Machine-learning estimates, not calculations

Compound	Functional	Remark	Work of separation W_sep [J m⁻²]
Re(0001)/Ta2C(01−12) interface	estimated r²SCAN+rVV10	this method has passed no lab check, and failed one on pairs that react	4.36
HoRh(110) [Pm-3m]/Zr3Te(110) [I-4]	estimated r²SCAN+rVV10	-	3.19
Pnnm PtGe2(110) on Fd-3m Ti2C(100)	estimated r²SCAN+rVV10	-	2.58
Ni(100) [Fm-3m]/Ta5Ge3(110) [I4/mcm]	estimated r²SCAN+rVV10	-	5.05
SrMg(100) [Pm-3m]/HfO2(10-1) [P2_1/c]	estimated r²SCAN+rVV10	this method failed a lab check: work of separation	1.28
PrPt2(111) [Fd-3m]/Li2Te(111) [Fm-3m]	estimated r²SCAN+rVV10	this method failed a lab check: work of separation	1.08
Fm-3m LaP(100) on R-3m KNdS2(10-14)	estimated r²SCAN+rVV10	-	1.11
YSi(010) [Cmcm]/Ge(110) [Fd-3m]	estimated r²SCAN+rVV10	this method failed a lab check: work of separation	2
Pd3Sn(100) [Pm-3m]/BiInO3(010) [Pna2_1]	estimated r²SCAN+rVV10	this method failed a lab check: work of separation	1.5
Mo2C(010) [Pbcn]/Gd3GaO6(110) [Cmc2_1]	estimated r²SCAN+rVV10	this method failed a lab check: work of separation	1.91
LaSe(100) [Fm-3m]/Zr2Si(001) [I4/mcm]	estimated r²SCAN+rVV10	-	1.76
I41md TaAs(001) on P4/mbm Hf3Si2(110)	estimated r²SCAN+rVV10	-	4.32
In(110) [I4/mmm]/SrSi6N8(100) [Imm2]	estimated r²SCAN+rVV10	this method failed a lab check: work of separation	1.54
R-3m Bi(0001) on Fd-3m LaRh2(111)	estimated r²SCAN+rVV10	-	2.14
P6/mmm YSi2(10-11) on Pm-3m TiTc(111)	estimated r²SCAN+rVV10	-	4.39
P4/mmm BaNb4O6(001) on P-3m1 CaMg2N2(0001)	estimated r²SCAN+rVV10	this method failed a lab check: work of separation	1.68
CoAl(111) [Pm-3m]/YSi2(11-20) [P6/mmm]	estimated r²SCAN+rVV10	-	4.12
Cu(100) [Fm-3m]/PbS(100) [Fm-3m]	estimated r²SCAN+rVV10	this method failed a lab check: work of separation	1.42
VB2(10-12) [P6/mmm]/BaO2(110) [I4/mmm]	estimated r²SCAN+rVV10	this method failed a lab check: work of separation	3.49
P4/nmm InBi(001) on P212121 ZnO2H2(101)	estimated r²SCAN+rVV10	this method failed a lab check: work of separation	0.44
Fd-3m ScNi2(110) on R-3 Mo3Te4(10-11)	estimated r²SCAN+rVV10	-	2.34
Pnma PbBr2(001) on Fm-3m ThO2(111)	estimated r²SCAN+rVV10	-	0.36
I4/mmm ZrH2(101) on P63mc ZnO(11-20)	estimated r²SCAN+rVV10	this method failed a lab check: work of separation	1.66
Fm-3m Pd(100) on R-3 CaPdF6(11-20)	estimated r²SCAN+rVV10	this method failed a lab check: work of separation	1.18